Properties predicted by machine learning (not calculations).

ML-r²SCAN run on N solute in Cu at 400 K finished: free energy of segregation to grain boundaries = -0.7 eV
ML-r²SCAN run on Be in Pt at 600 K finished: free energy of segregation to grain boundaries = -0.4 eV
ML-r²SCAN run on Tl solute in Mo at 600 K finished: free energy of segregation to grain boundaries = -1.4 eV
ML-r²SCAN run on H solute in Au at 800 K finished: free energy of segregation to grain boundaries = -0.1 eV
ML-r²SCAN run on Bi solute in Ni at 750 K finished: free energy of segregation to grain boundaries = -1.1 eV
ML-r²SCAN run on Ca solute in Ni at 450 K finished: free energy of segregation to grain boundaries = -1.6 eV
ML-r²SCAN run on Te solute in Co at 650 K finished: free energy of segregation to grain boundaries = -0.8 eV
ML-r²SCAN run on Be solute in Ni at 650 K finished: free energy of segregation to grain boundaries = -0.4 eV
ML-r²SCAN run on Tc in Ag at 700 K finished: free energy of segregation to grain boundaries = 0.0 eV
ML-r²SCAN run on Ta solute in Ru at 750 K finished: free energy of segregation to grain boundaries = -0.3 eV
ML-r²SCAN run on I solute in Pt at 900 K finished: free energy of segregation to grain boundaries = -1.0 eV
ML-r²SCAN run on La solute in Ag at 800 K finished: free energy of segregation to grain boundaries = -0.9 eV
ML-r²SCAN run on B solute in Ta at 750 K finished: free energy of segregation to grain boundaries = -2.6 eV
ML-r²SCAN run on Ta solute in W at 850 K finished: free energy of segregation to grain boundaries = -0.2 eV
ML-r²SCAN run on Co solute in Ti at 800 K finished: free energy of segregation to grain boundaries = -0.7 eV
ML-r²SCAN run on Ta solute in Al at 550 K finished: free energy of segregation to grain boundaries = -0.3 eV